# A fitted model's guesses for materials that may not exist (not first-principles results)

crystal & space group & system & method & IP [eV] \\
\hline
monoclinic BaMgPbF$_{6}$ (331) surface & C2/c & from the bulk band edges & ML-r2SCAN+U & 7.15 \\
hexagonal BaSr$_{3}$ScGaS$_{7}$ (10$\bar{1}$0) surface & P6$_{3}$mc & from the bulk band edges & ML-HSE06 & 4.89 \\
tetragonal Ba$_{3}$CaTi$_{4}$O$_{12}$ (100) surface & I4mm & from the bulk band edges & ML-HSE06 & 6.33 \\
trigonal Be$_{2}$Sn$_{2}$AsN$_{3}$ (01$\bar{1}$2) surface & P3 & from the bulk band edges & ML-r2SCAN & 4.97 \\
tetragonal Sr$_{8}$Hf$_{3}$Ge$_{5}$O$_{24}$ (107) surface & I4/mmm & from the bulk band edges & ML-HSE06 & 6.82 \\
orthorhombic CdP$_{2}$ (010) surface & - & from the bulk band edges & ML-HSE06 & 5.23 \\
cubic Si$_{3}$Sn$_{2}$Se$_{2}$O$_{14}$ (110) surface & I$\bar{4}$3d & from the bulk band edges & ML-r2SCAN & 8.28 \\
monoclinic MgTaInFeO$_{4}$ (10$\bar{1}$) surface & P2$_{1}$/m & from the bulk band edges & ML-r2SCAN & 3.78 \\